ML estimates for real and hypothetical materials:

In6RhPt [I4/mmm] by ML-r2SCAN -> imaginary part of the interband dielectric function at 0.75 eV 47.7
Pr3Si2 [P4/mbm] by ML-r2SCAN -> imaginary part of the interband dielectric function at 0.75 eV 30.0
Pt3C2 [Fddd] by ML-r2SCAN -> imaginary part of the interband dielectric function at 0.75 eV 41.3
BaScSi4 [C2/m] by ML-r2SCAN -> imaginary part of the interband dielectric function at 0.75 eV 30.3
LaRhAl [Pnma] by ML-r2SCAN -> imaginary part of the interband dielectric function at 0.75 eV 44.2
SrAl [Pbam] by ML-r2SCAN -> imaginary part of the interband dielectric function at 0.75 eV 27.0
Nb5Ge2Sb [I4/mcm] by ML-r2SCAN -> imaginary part of the interband dielectric function at 0.75 eV 48.6
TiVP [Pnma] by ML-r2SCAN -> imaginary part of the interband dielectric function at 0.75 eV 50.3
Sr2Pd3Ge2 [C2/m] by ML-r2SCAN -> imaginary part of the interband dielectric function at 0.75 eV 28.8
SrRePO [P4/nmm] by ML-r2SCAN -> imaginary part of the interband dielectric function at 0.75 eV 2.14
Mg2AgPt [Pmn21] by ML-r2SCAN -> imaginary part of the interband dielectric function at 0.75 eV 50.9
Ca2Cu7Al12 [P-3] by ML-r2SCAN -> imaginary part of the interband dielectric function at 0.75 eV 70
Sm2BiSb [R-3m] by ML-r2SCAN -> imaginary part of the interband dielectric function at 0.75 eV 5.4
Au2Ag2Sn [C2/m] by ML-r2SCAN -> imaginary part of the interband dielectric function at 0.75 eV 51
Sc3PtAl3Si2 [P-62m] by ML-r2SCAN -> imaginary part of the interband dielectric function at 0.75 eV 16.7
Mg2Ni3Ga [P63/mmc] by ML-r2SCAN -> imaginary part of the interband dielectric function at 0.75 eV 57